Approximate values from a learned model for real and hypothetical materials (not calculations):

film of Th(100) (Fm-3m) on Pt2Si(101) (I4/mmm), coincidence cell 3; ML-r²SCAN+rVV10 (remark: this method failed a lab check); work of separation (WoS): 3.5 J m-2
film of RbN3(001) (I4/mcm) on Sc2S3(001) (Fddd); ML-r²SCAN+rVV10 (remark: this method failed a lab check); work of separation (WoS): 0.6 J m-2
film of SrZnO2(001) (Pnma) on ErAuSn(110) (F-43m); ML-r²SCAN+rVV10 (remark: this method failed a lab check); work of separation (WoS): 1.8 J m-2
film of Cu(111) (Fm-3m) on InSe(0001) (P-6m2), coincidence cell 2; ML-r²SCAN+rVV10 (remark: this method failed a lab check); work of separation (WoS): 0.7 J m-2
film of Al4C3(0001) (R-3m) on Ca(100) (Fm-3m); ML-r²SCAN+rVV10 (remark: this method failed a lab check); work of separation (WoS): 0.9 J m-2
P63/mmc Tb(0001) on P63mc GaN(10-10); ML-r²SCAN+rVV10 (remark: this method failed a lab check); work of separation (WoS): 3.2 J m-2
film of In2O3(110) (Ia-3) on In2Ge2O7(110) (C2/m); ML-r²SCAN+rVV10 (remark: this method failed a lab check); work of separation (WoS): 2.0 J m-2
film of LiF(100) (Fm-3m) on ScAl3N4(010) (Cm) [wurtzite (11-20)], coincidence cell 2; ML-r²SCAN+rVV10 (remark: this method failed a lab check); work of separation (WoS): 0.9 J m-2
C2/c Ba2ZnO3(010) on P63mc AlN(10-10); ML-r²SCAN+rVV10 (remark: this method failed a lab check); work of separation (WoS): 1.3 J m-2
film of TiN(100) (Fm-3m) on GaAs(100) (F-43m); ML-r²SCAN+rVV10 (remark: this method failed a lab check); work of separation (WoS): 1.1 J m-2
film of NdTe(100) (Fm-3m) on Tl2PtCl6(111) (Fm-3m); ML-r²SCAN+rVV10 (remark: this method failed a lab check); work of separation (WoS): 1.3 J m-2
film of NdMg2(100) (Fd-3m) on NdSF(001) (P4/nmm); ML-r²SCAN+rVV10 (remark: this method failed a lab check); work of separation (WoS): 1.3 J m-2